Estimated by a model fitted to DFT

At the estimated r2SCAN+rVV10 level, Fm-3m TmN(100) on Cmce P(010) shows a work of separation of 0.7 J/m². At the estimated r2SCAN+rVV10 level, tetragonal ZnSnAs₂(110) deposited on cubic ZnSe(110) shows a work of separation of 1.23 J/m². At the estimated r2SCAN+rVV10 level, tetragonal TaO₂(100) deposited on hexagonal MoN(112̄0) shows a work of separation of 2.58 J/m². According to estimated r2SCAN+rVV10, tetragonal MoSi₂(110) deposited on α-Al(110) has a work of separation of 2.44 J/m².